ordered W0.5Mo0.5Rh2 (C2/m) was studied in ML-GGA-PBEsol, where its electron-phonon resistivity at 300 K equals 14.2 μΩ cm. Cd2IrO4(010) (C2/c) was studied in ML-r²SCAN, where its γ_surf equals 1.02 J/m2. Within ML-r²SCAN, C2H6MnO6P2 (P-1) is found to have a hole effective mass of 23.1 m_0. amorphous As46Ge28W26 oxide was studied in ML-r2SCAN with HSE06's shift (remark: a learned potential made the glass; this method failed a lab check), where its predicted Tauc bandgap Eg equals 4.26 eV. Within ML-r²SCAN, Be3ReB7 (Cmcm) is found to have a predicted band gap of 0.00 eV. Within ML-r2SCAN+rVV10, TiTa2S6 (C2/m) is found to have a B0 of 43.8 GPa. Cu(111) on a La-terminated La2SiO5(010) substrate was studied in ML-r2SCAN+rVV10 with HSE06 band edges, where its n-SBH equals 2.51 eV. an orthorhombic P(010)/cubic GaAs(110) junction, fit 2 was studied in ML-r2SCAN+rVV10 with HSE06 band edges, where its valence-band edge of P above that of GaAs equals 0.59 eV. Tellurium substituting for sulfur in SiS2 (P4_2/mnm) was studied in ML-r2SCAN with HSE06 band edges (remark: further charges may be stable), where its trap level Et − Ev (1+/0) equals 0.58 eV. Within ML-r2SCAN+rVV10, amorphous Ge26Se51S23 (remark: a learned potential made the glass) is found to have a Young's modulus E of 13.0 GPa. Within ML-r²SCAN, Nb2GePd (P4/mmm) is found to have a plasma frequency ωp of 5.35 eV. BiSeO4 (C2/c) was studied in ML-r²SCAN (remark: without LO-TO splitting), where its highest optical phonon frequency at Γ equals 799 cm-1.